Estimates, from a fitted model

Columns: ML-estimated relative permittivity; ML-estimated Debye temperature Θ_D [K]
Bi$_{0.54}$Y$_{0.46}$VO$_4$ is 25.3 363
Ba$_2$InTa$_{0.05}$Nb$_{0.95}$Mo$_{0.02}$O$_{6.06}$ is 31.0 453
BaSi(GeO3)3 is 8.5 468
SmCoNO [P4/nmm] is 22.0 371
TbSr$_{0.1}$NbPr$_{0.018}$Ba$_{1.9}$O$_{6.036}$ is 41.0 417
SrPr$_2$ZnO$_5$ is 23.7 395
Sr$_4$PrB$_3$O$_{10}$ is 11.1 401
Ca4CeDy3O10 is 18.3 436